Estimated by a model fitted to DFT

* quartz (silicon dioxide) (space group P3<sub>2</sub>21, No. 154), Zn<sub>Si</sub>–H<sub>i</sub>: surrogate HSE06 hybrid DFT complex binding energy for Zn<sub>Si</sub> (q = -2) + H<sub>i</sub> (q = -1) ⇌ (Zn<sub>Si</sub>-H<sub>i</sub>) (q = -3) (positive if bound) -1.29 eV
* gallium(III) oxide (space group C2/m, No. 12), H hopping between interstitial positions, β-phase, -1 charge state: surrogate r2SCAN meta-GGA migration barrier 1.04 eV
* zinc-blende silicon carbide, Cl<sub>C</sub>–P<sub>Si</sub>: estimated HSE06 hybrid DFT complex binding energy for neutral pair from neutral constituents (positive if bound) 0.87 eV
* 2H-WSe2 (space group P63/mmc), Be on W's site next to interstitial Cl: ML-predicted HSE06 hybrid DFT complex binding energy for Be<sub>W</sub> (q = -1) + Cl<sub>i</sub> (q = +1) ⇌ (Be<sub>W</sub>-Cl<sub>i</sub>) (q = 0) (positive if bound) 1.6 eV